Predictions of a model fitted to DFT (not simulated directly):

Li₂₀Mg₁₀GeSi₈O₃₆(O₂)₂ (P1) by ML-HSE06 => estimated bandgap energy 5.35 eV
NaLiSbAsF₁₂ (P2₁) by ML-HSE06 => estimated bandgap energy 6.97 eV
Mg₂Ti₂Zn₃Mo₆O₂₇ (P2₁) by ML-HSE06 => estimated bandgap energy 4.49 eV
C₉H₇N₇ (Pc) by ML-HSE06 => estimated bandgap energy 4.12 eV
Yb(OH)2Cl (P21/m) by ML-HSE06 => estimated bandgap energy 4.01 eV
UAlO₄ (I4₁/amd) by ML-HSE06 => estimated bandgap energy 3.10 eV
Zr₂P₄O₁₁F₆ (Pnma) by ML-GW (G0W0@r²SCAN) => estimated bandgap energy 8.63 eV
SrIn₂ZrN₄ (P3₁21) by ML-DD-r²SCANH with spin-orbit coupling => estimated bandgap energy 2.42 eV